{"compound": "Hg2Ir(OH)6", "space_group": "#2", "method": "ML-r2SCAN+rVV10 shifted to the HSE06 gap", "photon energy at which the direct absorption coefficient reaches 10 μm⁻¹ [eV]": 2.48}